{"formula": "monoclinic AgGa₂Sn", "sg": "C2/c, #15", "xc": "ML-r2SCAN meta-GGA", "enthalpy of formation [eV atom⁻¹]": 0.12}